Machine-learning estimates, not calculations

Within ML-predicted r2SCAN+rVV10, the AcH₂(111)/LaPb₃(111) interface is found to have a work of interfacial separation of 1.3 J/m^2.
Within ML-predicted r2SCAN+rVV10, Pm-3m TmTl(100) on I4/mcm W2B(001) is found to have a work of interfacial separation of 3.6 J/m^2.